According to ML-DFT-HSE06, the H interstitial (H_i) in Ba4Sb6O19 (I23, no. 197) (remark: further charges may be stable) has a trap level Et − Ev (+/0) of 2.74 eV.